Output of a DFT surrogate for materials that may not exist.

With ML-DFT-r2SCAN, we obtain for Fe and Ir on each other's sites in Hf4FeIr3 in I4/mmm (charge: 0) a close anti-site pair energy of -0.10 eV.

Calculations on Al7Fe(001) surface in I4/mmm, No. 139 with ML-DFT-r2SCAN yield a work function φ of 4.20 eV.

Calculations on a-Si0.7Y0.3O1.59N0.18 on top of Si with ML-r2SCAN with hybrid band edges (remark: a learned potential made the glass; this method failed a lab check) yield a CBO (Si0.7Y0.3O1.59N0.18 − Si) of 2.24 eV.

Calculations on Na2RbBN2(100) surface in I4/mmm, No. 139 (from the bulk band edges) with ML-DFT-HSE06 yield an IP of 2.71 eV.

With ML-DFT-r2SCAN, we obtain for LaSiZr4GeNbO16(113) surface in P-42m, No. 111 a γ_surf of 1.35 J/m^2.

With ML-r2SCAN on a learned potential's paths, we obtain for Fe vacancy (V_Fe) diffusion in Fe4Hf4SiGe3 in Cm, No. 8 (path: the easiest) a migration barrier E_m of 1.71 eV.

With ML-DFT-r2SCAN, we obtain for IrRuMgSi(110) surface in F-43m, No. 216 a work function φ of 4.41 eV.

With ML-r2SCAN+rVV10, we obtain for the (211) surface of In3SbBa2 in I4/mmm a work function φ of 3.07 eV.

Calculations on Te as a dilute alloying solute in Zn in P63/mmc, No. 194 with ML-DFT-r2SCAN yield a solution enthalpy referenced to the pure solute element of 1.19 eV.

Calculations on GaCdSbO in Pmn21, No. 31 with ML-G0W0 with spin-orbit coupling yield a predicted band gap of 0.40 eV.

With ML-r2SCAN+rVV10 with HSE06 band edges, we obtain for a HoHg (100)/SbOI (001) (P4/nmm) stack (remark: this method failed a lab check; 4f levels left out) a Schottky barrier to the conduction band of -0.26 eV.

With ML-DFT-r2SCAN, we obtain for CrAl6Ca4O16 in I-4m2, No. 119 an electron effective mass of 14.9 m_e.